A fitted model's guesses for materials that may not exist.

formula  symmetry  case  functional  remark  result
orthorhombic TlGeS2  #62  substitutional nitrogen impurity at the sulfur site (NS)  ML-HSE06  further charges may be stable  (0/+) defect level above the top of the valence band 0.47 eV
Mg3BeAl8O16  P63mc  (11-20) surface  ML-r²SCAN  -  ionization potential (IP) 6.37 eV
Cu6ZrWS8  F-43m  neutral Zr vacancy, Zr-rich  ML-r²SCAN  -  ΔEf 6.64 eV
two-layer Ca3Te4  -  -  ML-r²SCAN+rVV10  this method failed a lab check  energy per unit area required to separate the layers 0.314 J/m2
Pt3Sn (111) bonded to scandium nitride (001)  -  -  ML-r²SCAN+rVV10 with HSE06 band edges  -  n-type Schottky barrier 0.08 eV
monoclinic Zn3Pt4Si2  #12  -  ML-r²SCAN  -  predicted bandgap 0.00 eV
melt-quenched amorphous Al0.58Hf0.21La0.21O1.605  -  -  ML-r²SCAN with HSE06's shift  a learned potential made the glass; this method failed a lab check  predicted Tauc-plot optical bandgap 5.95 eV
Y5Sn3/cadmium telluride (110) interface  -  -  ML-r²SCAN  -  interfacial energy -0.80 J/m2
SrDyInS4  P21/m  -  ML-HSE06  4f levels left out  predicted bandgap 2.48 eV
tetragonal Mg2SiSe4  #82  Se–Si exchange defect, charge: 0  ML-r²SCAN  -  site-exchange energy for two neighboring atoms 4.83 eV
amorphous Zr61Al39 oxynitride with 76% N  -  -  ML-r²SCAN+rVV10  a learned potential made the glass  volumetric mass density 4.79 g cm⁻³
hexagonal titanium diboride (0001) grown on orthorhombic niobium monoboride (001), fit 2  -  -  ML-r²SCAN+rVV10  this method failed a lab check  work per unit area to separate the interface into two free surfaces 5.54 J/m2
tetragonal Lu2Au2Ge  #136  -  ML-r²SCAN  -  bare plasma frequency ωpl 3.03 eV
TlCuSc2S4  P2/m  -  ML-HSE06  -  predicted bandgap 1.63 eV
CdSe0.5S0.5/Mg0.125Cd0.875Te on CdTe(110)  -  -  ML-HSE06 + spin-orbit coupling  this method failed a lab check  conduction band offset of Cd0.875Mg0.125Te with respect to CdS0.5Se0.5 0.97 eV
CuAu (101) bonded to Hf-terminated strontium hafnate (010)  -  -  ML-r²SCAN+rVV10 with HSE06 band edges  -  n-type Schottky barrier 2.83 eV
aluminum antimonide/Al0.25In0.75As on InP(001)  -  -  ML-HSE06 + spin-orbit coupling  this method failed a lab check  conduction band offset of In0.75Al0.25As with respect to AlSb -0.71 eV
VO(SO4)·6H2O  P-1  -  ML-r²SCAN+U  -  hole effective mass 22.8 m_0
(110)-oriented tetragonal CrMn2InN surface  #123  -  an ML model of the study of adsorption in HSE06+D4 (starting from r²SCAN's structures)  -  HSE06-D4 Ead of O -0.75 eV
triclinic V2Be3Ir  #1  -  ML-r²SCAN  -  bare plasma frequency ωpl 2.30 eV
rhombohedral Ca2Cr3VS8  #166  -  ML-r²SCAN and HSE06  -  ε(0) 11.8
β-Ga2O3/β-Al1.25In0.5Ga0.25O3 on β-Al0.5In0.5GaO3(001)  -  -  an ML model of a dielectric-dependent hybrid + spin-orbit coupling  this method failed a lab check  conduction band offset of β-Al1.25In0.5Ga0.25O3 with respect to β-Ga2O3 0.53 eV
monoclinic AlZnInGa2Si  #5  -  ML-r²SCAN  -  bare plasma frequency ωpl 5.49 eV
Ni2SnO5  Cc  (110) surface  ML-r²SCAN  -  γ_surf 1.24 J/m2